# Machine-learning estimates (not calculations)

ML-r²SCAN run on orthorhombic BaFe₄SbAsP₃ (Amm2, #38) finished: TD = 326 K
ML-r²SCAN run on monoclinic MgCo₂Zn₈ (C2/m, #12) finished: maximum sphere-projected spin moment = 1.41 μB